Q: What does ML-HSE06 give for amorphous Si51Al49 oxynitride with 14% N (remark: a learned potential made the glass)?
A: The predicted electronic band gap taking tail states into account is 4.76 eV.

Q: What does ML-r²SCAN+D3 give for amorphous Ge0.44Si0.06Se0.21S0.29 (remark: a learned potential made the glass)?
A: The predicted E_g excluding tail states is 1.61 eV.

Q: What does ML-HSE06 give for amorphous Al0.2Ge0.17Si0.22S0.41 (remark: a learned potential made the glass)?
A: The predicted E_g excluding tail states is 2.41 eV.

Task: estimate the ML-HSE06 result for amorphous Y47Sb39Al14 oxynitride with 35% N (remark: a learned potential made the glass).
Answer: predicted electronic band gap taking tail states into account 3.11 eV

Q: What does ML-r²SCAN+D3 give for amorphous Ge0.08Si0.07Te0.85 (remark: a learned potential made the glass)?
A: The predicted E_g excluding tail states is 0.96 eV.

Q: What does ML-HSE06 give for amorphous Ga0.43Ge0.26Te0.13Se0.18 (remark: a learned potential made the glass)?
A: The predicted E_g excluding tail states is 1.80 eV.

Q: What does ML-HSE06 give for amorphous Sb15Si6Se70S9 (remark: a learned potential made the glass)?
A: The predicted E_g excluding tail states is 1.85 eV.

Task: estimate the ML-r²SCAN+D3 result for amorphous P0.25Se0.42S0.33 (remark: a learned potential made the glass).
Answer: predicted E_g excluding tail states 1.97 eV

Task: estimate the ML-HSE06 result for amorphous Ge0.65Y0.35O1.82 (remark: a learned potential made the glass).
Answer: predicted electronic band gap taking tail states into account 4.79 eV

Task: estimate the ML-HSE06 result for amorphous Sr55Si38Ti7 oxide (remark: a learned potential made the glass).
Answer: predicted electronic band gap taking tail states into account 4.94 eV

Task: estimate the ML-HSE06 result for amorphous Y49La32Te19 oxide (remark: a learned potential made the glass).
Answer: predicted electronic band gap taking tail states into account 4.21 eV

Task: estimate the ML-HSE06 result for amorphous Si0.24S0.76 (remark: a learned potential made the glass).
Answer: predicted E_g excluding tail states 3.73 eV

Q: What does ML-r2SCAN give for amorphous Si0.8Ti0.13Ta0.07O2.04 (remark: a learned potential made the glass)?
A: The predicted electronic band gap taking tail states into account is 3.86 eV.

Q: What does ML-HSE06 give for amorphous Ge0.27Se0.47S0.26 (remark: a learned potential made the glass)?
A: The predicted E_g excluding tail states is 2.60 eV.

Q: What does ML-HSE06 give for amorphous silicon aluminum scandium oxynitride (Al/(Si+Al+Sc) = 0.3, Sc/(Si+Al+Sc) = 0.22, N/(N+O) = 0.07) (remark: a learned potential made the glass)?
A: The predicted electronic band gap taking tail states into account is 4.88 eV.

Q: What does ML-r2SCAN give for amorphous Si0.4La0.39Ta0.21O1.91 (remark: a learned potential made the glass)?
A: The predicted electronic band gap taking tail states into account is 4.24 eV.

Task: estimate the ML-HSE06 result for amorphous Ge34As8S58 (remark: a learned potential made the glass).
Answer: predicted E_g excluding tail states 2.60 eV

Q: What does ML-r²SCAN+D3 give for amorphous Ge0.28Sb0.11Te0.46Se0.15 (remark: a learned potential made the glass)?
A: The predicted E_g excluding tail states is 1.05 eV.

Task: estimate the ML-r²SCAN+D3 result for amorphous Sb0.2Te0.43Se0.37 (remark: a learned potential made the glass).
Answer: predicted E_g excluding tail states 0.94 eV

Q: What does ML-HSE06 give for amorphous Ga0.26Te0.74 (remark: a learned potential made the glass)?
A: The predicted E_g excluding tail states is 1.35 eV.

Task: estimate the ML-r²SCAN+D3 result for amorphous As37Si6S57 (remark: a learned potential made the glass).
Answer: predicted E_g excluding tail states 2.17 eV

Task: estimate the ML-r²SCAN+D3 result for amorphous Ga0.11Sb0.09Te0.26Se0.54 (remark: a learned potential made the glass).
Answer: predicted E_g excluding tail states 1.06 eV

Q: What does ML-r2SCAN give for amorphous titanium silicon oxynitride (Si/(Ti+Si) = 0.41, N/(N+O) = 0.24) (remark: a learned potential made the glass)?
A: The predicted electronic band gap taking tail states into account is 2.04 eV.

Task: estimate the ML-r²SCAN+D3 result for amorphous Si0.05Sb0.17Se0.68S0.1 (remark: a learned potential made the glass).
Answer: predicted E_g excluding tail states 1.29 eV

Q: What does ML-HSE06 give for amorphous Si82Sr10Ta8 oxynitride with 33% N (remark: a learned potential made the glass)?
A: The predicted electronic band gap taking tail states into account is 3.74 eV.

Task: estimate the ML-HSE06 result for amorphous Si0.07As0.23Te0.45Se0.25 (remark: a learned potential made the glass).
Answer: predicted E_g excluding tail states 1.63 eV

Task: estimate the ML-HSE06 result for amorphous Ta0.48Si0.44La0.08O2.2 (remark: a learned potential made the glass).
Answer: predicted electronic band gap taking tail states into account 5.05 eV

Task: estimate the ML-HSE06 result for amorphous Ga0.05Sb0.2Se0.75 (remark: a learned potential made the glass).
Answer: predicted E_g excluding tail states 1.48 eV

Task: estimate the ML-HSE06 result for amorphous Ga0.08Sb0.17Te0.25S0.5 (remark: a learned potential made the glass).
Answer: predicted E_g excluding tail states 1.63 eV

Q: What does ML-r2SCAN give for amorphous La0.47Mg0.37Si0.16O1.4 (remark: a learned potential made the glass)?
A: The predicted electronic band gap taking tail states into account is 4.00 eV.

Q: What does ML-r2SCAN give for amorphous Mg0.78Al0.13Si0.09O1.15 (remark: a learned potential made the glass)?
A: The predicted electronic band gap taking tail states into account is 3.57 eV.

Q: What does ML-r²SCAN+D3 give for amorphous Ga0.68Ge0.23P0.09 (remark: a learned potential made the glass)?
A: The predicted E_g excluding tail states is 1.64 eV.